ML estimates for known or invented materials

compound  symmetry  theory  reflectance (λ = 650 nm) [%]
KLiGa<sub>8</sub>PdPt  R3, rhombohedral  ML-r²SCAN  65.7
La<sub>2</sub>ZnAlIr<sub>6</sub>  R-3, rhombohedral  ML-r²SCAN  60.1
YTi<sub>2</sub>GaC  P4/mmm, tetragonal  ML-r²SCAN  49.7
Mg<sub>4</sub>Ni<sub>2</sub>Rh<sub>3</sub>  C2/m, monoclinic  ML-r²SCAN  61.7
Cu<sub>7</sub>AgBi<sub>8</sub>Te<sub>7</sub>Se  P-3m1, trigonal  ML-r²SCAN  60.7
PmSc<sub>2</sub>Cu<sub>2</sub>Sb<sub>3</sub>  Cmmm, orthorhombic  ML-r²SCAN  47.7
Mg<sub>3</sub>Pd<sub>2</sub>PtGa<sub>3</sub>  P-62m, hexagonal  ML-r²SCAN  75.7
CaMn<sub>24</sub>Ga<sub>16</sub>Cu<sub>9</sub>  Pmmn, orthorhombic  ML-r²SCAN  55.5
YRhBi  P-62m, hexagonal  ML-r²SCAN  45.0
La6Al9In3Pd8Pt4  P-1  ML-r²SCAN  57.0
Ca<sub>6</sub>Ge<sub>2</sub>Pd<sub>9</sub>W<sub>4</sub>  C2/m, monoclinic  ML-r²SCAN  51.9
TaVAg<sub>7</sub>Pt<sub>2</sub>Au  Cmcm, orthorhombic  ML-r²SCAN  61.6